Estimates, from a fitted model

-- ML-estimated enthalpy of formation of Yb2Os2O7 is -2.28 eV/atom
Near room temperature, the ML-estimated formation enthalpy of Li11S3 (P21/c) is -0.9 eV per atom.